Machine-learning estimates for real and hypothetical materials (not simulated directly)

With ML-r2SCAN, we obtain for MnPH in P-1 (at 300 K) a frequency at which the normalised accumulated lattice thermal conductivity reaches 90% of 136 cm^-1.
Calculations on Ni3Sb2S3O15 in Cmcm, #63 (T = 300 K) with ML-r2SCAN+U yield a frequency at which the normalised accumulated lattice thermal conductivity reaches 90% of 193 cm^-1.
With ML-r2SCAN, we obtain for the barium calcium copper fluoride BaCa2CuF8 in P-1, #2 (T = 300 K) a frequency at which the normalised accumulated lattice thermal conductivity reaches 90% of 231 cm^-1.
With ML-r2SCAN, we obtain for the yttrium lutetium bismuth oxide Y4Lu3BiO12 in R3c, #161 (T = 300 K) a frequency at which the normalised accumulated lattice thermal conductivity reaches 90% of 147 cm^-1.
Calculations on Sr2ZnSbAs in P21/m (at 300 K) with ML-r2SCAN+rVV10 yield a frequency at which the normalised accumulated lattice thermal conductivity reaches 90% of 96 cm^-1.
Calculations on CaSO4 in Cmcm, #63 (T = 300 K) with ML-r2SCAN+U yield a frequency at which the normalised accumulated lattice thermal conductivity reaches 90% of 185 cm^-1.
Calculations on KYP2O6 in P2_1, #4 (T = 300 K) with ML-r2SCAN yield a frequency at which the normalised accumulated lattice thermal conductivity reaches 90% of 183 cm^-1.
With ML-r2SCAN, we obtain for the barium lutetium oxide BaLu2O4 in Fd-3m, #227 (T = 300 K) a frequency at which the normalised accumulated lattice thermal conductivity reaches 90% of 125 cm^-1.
With ML-r2SCAN, we obtain for Ta6Ti5Al6Sn2As4Pt12 in P-1, #2 (T = 300 K) a frequency at which the normalised accumulated lattice thermal conductivity reaches 90% of 92 cm^-1.
With ML-r2SCAN, we obtain for SrYAgTe2S in Cmcm (at 300 K) a frequency at which the normalised accumulated lattice thermal conductivity reaches 90% of 100 cm^-1.
With ML-r2SCAN, we obtain for SiRhTe in Pc, #7 (T = 300 K) a frequency at which the normalised accumulated lattice thermal conductivity reaches 90% of 124 cm^-1.
Calculations on BaAl2Te4 in I-4 (at 300 K) with ML-r2SCAN+rVV10 yield a frequency at which the normalised accumulated lattice thermal conductivity reaches 90% of 115 cm^-1.
Calculations on Ba2Mn(PO4)2 in P2_1/c, #14 (T = 300 K) with ML-r2SCAN+U yield a frequency at which the normalised accumulated lattice thermal conductivity reaches 90% of 147 cm^-1.
With ML-r2SCAN+rVV10, we obtain for the bismuth scandium sulfide BiScS3 in Pnma, #62 (T = 300 K) a frequency at which the normalised accumulated lattice thermal conductivity reaches 90% of 164 cm^-1.
With ML-r2SCAN, we obtain for the barium strontium tungsten oxide Ba2SrWO6 in C2/m, #12 (T = 300 K) a frequency at which the normalised accumulated lattice thermal conductivity reaches 90% of 336 cm^-1.
Calculations on the sodium magnesium phosphide Na4Mg3P4 in Immm, #71 (T = 300 K) with ML-r2SCAN yield a frequency at which the normalised accumulated lattice thermal conductivity reaches 90% of 205 cm^-1.
With ML-r2SCAN+U, we obtain for CsCo(CO3)2 in R-3, #148 (T = 300 K) a frequency at which the normalised accumulated lattice thermal conductivity reaches 90% of 259 cm^-1.
Calculations on the lithium thulium oxide LiTmO2 in I4_1/amd, #141 (T = 300 K) with ML-r2SCAN yield a frequency at which the normalised accumulated lattice thermal conductivity reaches 90% of 234 cm^-1.
Calculations on the lanthanum rhodium sulfide LaRhS3 in Pnma, #62 (T = 300 K) with ML-r2SCAN yield a frequency at which the normalised accumulated lattice thermal conductivity reaches 90% of 150 cm^-1.
Calculations on the rhodium aluminum chromium sulfide Rh3AlCrS7 in P1, #1 (T = 300 K) with ML-r2SCAN yield a frequency at which the normalised accumulated lattice thermal conductivity reaches 90% of 115 cm^-1.
Calculations on TiAg2Se3S11 in P3m1, #156 (T = 300 K) with ML-r2SCAN+rVV10 yield a frequency at which the normalised accumulated lattice thermal conductivity reaches 90% of 107 cm^-1.
Calculations on the strontium copper sulfide SrCu2S2 in Pnma, #62 (T = 300 K) with ML-r2SCAN yield a frequency at which the normalised accumulated lattice thermal conductivity reaches 90% of 110 cm^-1.
With ML-r2SCAN, we obtain for LiBi2RuCl6 in R3 (at 300 K) a frequency at which the normalised accumulated lattice thermal conductivity reaches 90% of 59 cm^-1.
With ML-r2SCAN, we obtain for RbBe2(BO3)F2 in R32, #155 (T = 300 K) a frequency at which the normalised accumulated lattice thermal conductivity reaches 90% of 559 cm^-1.